Rough figures, taken from calculations and perturbed at random

c-silicon, C_{i}–Zn_{Si} pair by approximate HSE06 (remark: Zn_Si–C_i can rearrange into a lower defect) → association energy for (Zn_{Si}–C_{i})[-2] formed from Zn_{Si}[-2] + C_{i}[0] (> 0 is attractive) 0.74 eV
monoclinic HfO2 in P21/c, F on O's site next to S on O's site by approximate HSE06 (remark: F_O–S_O(+7) is lower with its parts further apart; F_O–S_O(+7) may not be converged; the host may rearrange around S_O(+6); S_O(+6) may not be converged; a level of F_O–S_O may be missing) → association energy for (F_{O}–S_{O})[+7] formed from F_{O}[+1] + S_{O}[+6] (> 0 is attractive) -0.93 eV
theta-alumina, Mg_{Al}–Mg_{Al} pair by approximate HSE06 → association energy for (Mg_{Al}–Mg_{Al})[+1] formed from Mg_{Al}[0] + Mg_{Al}[+1] (> 0 is attractive) 0.43 eV
sinoite (disilicon dinitride oxide), H_{i}–V_{N} pair by approximate HSE06 (remark: v_N–H_i can rearrange into a lower defect; v_N can rearrange into a lower defect) → association energy for (V_{N}–H_{i})[+2] formed from V_{N}[+1] + H_{i}[+1] (> 0 is attractive) -0.33 eV
beta-gallium oxide in C2/m, Li_{Ga}–Li_{Ga} pair by approximate HSE06 → association energy for neutral defects (> 0 is attractive) 1.99 eV
rutile tin dioxide in P4_2/mnm, Zn_{Sn}–Sb_{Sn} pair by approximate HSE06 → association energy for EF at the CBM (> 0 is attractive) 1.2 eV
zinc-blende GaAs in F-43m, Mg on Ga's site next to Si on As's site by approximate HSE06 → association energy for EF at the VBM (> 0 is attractive) -0.31 eV
C in Fd-3m, vacancy of C next to interstitial H by approximate HSE06 → association energy for (V_{C}–H_{i})[-2] formed from V_{C}[-1] + H_{i}[-1] (> 0 is attractive) 5.71 eV
beta-silicon nitride in P6_3/m, V_{N}–Hf_{Si} pair by approximate HSE06 → association energy for (Hf_{Si}–V_{N})[-2] formed from Hf_{Si}[-1] + V_{N}[-1] (> 0 is attractive) 2.53 eV
monoclinic zirconia, Ge_{Zr}–Ca_{Zr} pair by approximate HSE06 (remark: the host may rearrange around Ca_Zr–Ge_Zr(0); the host may rearrange around Ca_Zr(0)) → association energy for neutral defects (> 0 is attractive) 1.32 eV
alpha-beryllium oxide, H_{i}–V_{Be} pair by approximate HSE06 → association energy for (V_{Be}–H_{i})[+1] formed from V_{Be}[0] + H_{i}[+1] (> 0 is attractive) 2.23 eV
4H-SiC in P63mc, Al on Si's site next to Al on Si's site by approximate HSE06 → association energy for (Al_{Si}–Al_{Si})[-1] formed from Al_{Si}[-1] + Al_{Si}[0] (> 0 is attractive) 0.39 eV
zinc-blende CdTe in F-43m, Ga on Cd's site next to interstitial H by approximate HSE06 → association energy for EF at midgap (> 0 is attractive) 0.38 eV
rock-salt magnesium oxide, Sc_{Mg}–Li_{Mg} pair by approximate HSE06 → association energy for (Li_{Mg}–Sc_{Mg})[+1] formed from Li_{Mg}[0] + Sc_{Mg}[+1] (> 0 is attractive) 0.3 eV
IGZO in P2/m, V_{Ga}–N_{O} pair, alloy with ordered site occupancy by approximate HSE06 (remark: the host may rearrange around N_O–v_Ga(0); the host may rearrange around v_Ga(0); v_Ga can rearrange into a lower defect) → association energy for neutral defects (> 0 is attractive) 3.7 eV
cubic BAs in F-43m, vacancy of As next to a vacancy of B by approximate HSE06 (remark: v_As–v_B can rearrange into a lower defect; v_As(+1) can rearrange into a lower defect) → association energy for (V_{As}–V_{B})[+1] formed from V_{As}[+1] + V_{B}[0] (> 0 is attractive) 2 eV
α-quartz silica, Mg_{Si}–C_{O} pair by approximate HSE06 → association energy for (C_{O}–Mg_{Si})[-2] formed from C_{O}[0] + Mg_{Si}[-2] (> 0 is attractive) -0.47 eV
diamond-cubic germanium, H_{i}–Sb_{Ge} pair by approximate HSE06 → association energy for EF at midgap (> 0 is attractive) 0.96 eV
hexagonal lanthanum oxide in P-3m1, V_{O}–Si_{La} pair by approximate HSE06 → association energy for (Si_{La}–V_{O})[-1] formed from Si_{La}[-1] + V_{O}[0] (> 0 is attractive) 0.46 eV
bixbyite indium oxide, V_{O}–Zn_{In} pair by approximate HSE06 → association energy for neutral defects (> 0 is attractive) 3.32 eV
2H-aluminum nitride, V_{N}–Be_{Al} pair by approximate HSE06 → association energy for (Be_{Al}–V_{N})[0] formed from Be_{Al}[-1] + V_{N}[+1] (> 0 is attractive) 1.52 eV
rutile (titanium dioxide), Nb_{Ti}–Ga_{Ti} pair by approximate HSE06 (remark: sensitive to the host's soft mode) → association energy for (Ga_{Ti}–Nb_{Ti})[-1] formed from Ga_{Ti}[-1] + Nb_{Ti}[0] (> 0 is attractive) 0.5 eV
hexagonal gallium nitride, As_{N}–Al_{Ga} pair by approximate HSE06 → association energy for neutral defects (> 0 is attractive) 0.06 eV
zinc-blende GeSi in F-43m, F_{i}–B_{Ge} pair, alloy with ordered site occupancy by approximate HSE06 (remark: B_Ge–F_i(0) can rearrange into a lower defect; B_Ge–F_i can rearrange into a lower defect; F_i can rearrange into a lower defect) → association energy for neutral defects (> 0 is attractive) 1.14 eV